These calculated values have been blurred a little, so none is exact

Compound & System & Functional & Result \\
\hline
ZnO & interstitial Hf with charge +4, wurtzite & approximate r2SCAN & migration energy (within the (0 0 1) plane) 2.42 eV \\
rock-salt MgO & C interstitial with charge 0, unpaired electrons: 2 & approximate r2SCAN & migration energy (in all three dimensions) 2.75 eV \\